Machine-learning estimates for known or invented materials (not first-principles results):

compound, space group, functional, shear modulus [GPa]
Ca₂RuGa₃, P6₃/mmc, ML-r²SCAN, 49
Sr₃CdTe₂Se₂, R3m, ML-r²SCAN, 17
La₃Th, Pm-3m, ML-r²SCAN, 18
Be₈O₇Te, Fm-3m, ML-r²SCAN, 122
Mn2CuPtAlSi, P21/m, ML-r²SCAN, 56
LaB₂Pd₄C₂, Cm, ML-r²SCAN, 55
SnSb₂O₇, C222₁, ML-r2SCAN+U, 84
GaO(OH), Pnma, ML-r²SCAN, 81